Rough figures, taken from calculations and perturbed at random

crystal & symmetry & case & method & remark & result \\
\hline
cubic GaP & - & Si in place of one Ga atom next to a Si_Ga substitution & approximate HSE06 & - & binding energy (positive if they attract) (Si_Ga(+1) + Si_Ga(+1) + e⁻ → Si_Ga–Si_Ga(+1)) 0.42 eV \\
wurtzite AlN & P63mc & B in place of one Al atom paired with the N vacancy & approximate HSE06 & B_Al–v_N can rearrange into a lower defect & binding energy associated with B_Al(0) + v_N(-1) → B_Al–v_N(-1) 0.76 eV \\
molybdenite (MoS2) & P63/mmc & F on S's site next to Re on Mo's site & approximate HSE06 & the donor level of Re_Mo is probably too deep & binding energy (positive if they attract) (F_S(0) + Re_Mo(0) → F_S–Re_Mo(0)) 1.07 eV \\
α-quartz SiO2 & - & single Hf atom replacing Si paired with an interstitial Na atom at nearest-neighbour distance & approximate HSE06 & - & binding energy associated with Hf_Si(0) + Na_i(+1) → Hf_Si–Na_i(+1) 0.17 eV \\